Estimates for ideal, clean interfaces

Fm-3m Au(111) on Fm-3m HfO2(110) by surrogate r2SCAN+rVV10 (remark: this method failed a lab check: work of separation) → work of separation 0.95 J m⁻²
tetragonal NbTe<sub>4</sub> (111)/β-Ta<sub>2</sub>N (0001) interface by surrogate r2SCAN+rVV10 → work of separation 3 J m⁻²
Pm-3m MgAu(110) on Pm-3m TiIr3(110) by surrogate r2SCAN+rVV10 → work of separation 3.35 J m⁻²
I4/mcm Ta2B(101) on Pm-3m TiTc(100) by surrogate r2SCAN+rVV10 → work of separation 5.55 J m⁻²